Estimated by a model fitted to DFT

{"compound": "rhombohedral YOF", "system": "interstitial B atom with charge +1", "method": "estimated r2SCAN", "diffusion barrier [eV]": 1.04}
{"compound": "4H-SiC", "system": "vacancy-mediated Ba_C (V_C partner) in the -4 charge state", "method": "estimated r2SCAN", "migration barrier [eV]": 4.62}
{"compound": "α-quartz SiO2", "system": "Re(i)^+3", "method": "ML-predicted r2SCAN", "rate-limiting migration barrier [eV]": 1.03}
{"compound": "θ-Al2O3", "system": "Cr in interstitial configuration carrying total charge +2", "method": "surrogate r2SCAN", "migration energy [eV]": 0.79}
{"compound": "GaP", "space_group": "F-43m", "system": "migration of interstitial niobium, zinc-blende, charge +3", "method": "ML-estimated r2SCAN", "migration barrier [eV]": 1.68}
{"compound": "YF3", "space_group": "Pnma", "system": "B(i) carrying total charge -1, orthorhombic", "method": "estimated HSE06", "hopping barrier for long-range diffusion [eV]": 1.15}
{"compound": "CaF2", "space_group": "Fm-3m", "system": "Au_i with charge +1, fluorite-type", "method": "ML-r2SCAN", "diffusion barrier [eV]": 1.37}
{"compound": "HfO2", "system": "+1 state of As(O) diffusing via V(O), polar orthorhombic", "method": "ML-estimated HSE06", "activation energy for migration [eV]": 2.14}
{"compound": "fluorite-type CoSi2", "system": "substitutional Pt on the Si sublattice diffusing with a Si vacancy", "method": "surrogate r2SCAN", "migration enthalpy [eV]": 2.02}
{"compound": "LiTaO3", "space_group": "R3c", "system": "vanadium migration by the interstitial mechanism, rhombohedral, charge +3", "method": "ML-DFT-r2SCAN", "migration barrier [eV]": 2.21}
{"compound": "quartz-type GeO2", "system": "Nb interstitial with charge +4", "method": "ML-estimated r2SCAN", "energy barrier for diffusion (excluding formation) [eV]": 1.14}
{"compound": "TiO2", "space_group": "I41/amd", "system": "interstitial selenium diffusion, anatase, charge +2", "method": "surrogate r2SCAN", "migration barrier [eV]": 1.19}
{"compound": "C", "system": "C-site Al with an adjacent C vacancy [-1], diamond-cubic", "method": "ML-HSE06", "migration enthalpy [eV]": 8.09}
{"compound": "ZrO2", "space_group": "P21/c", "system": "diffusing Au interstitials, q = +1, monoclinic", "method": "surrogate r2SCAN", "long-range migration barrier [eV]": 2.29}
{"compound": "GaN", "system": "interstitial Fe atom, q = 0, wurtzite", "method": "surrogate r2SCAN", "rate-limiting migration barrier [eV]": 0.96}
{"compound": "InP", "space_group": "F-43m", "system": "Au migration by the interstitial mechanism, zinc-blende, charge -1", "method": "ML-predicted r2SCAN", "migration barrier [eV]": 0.75}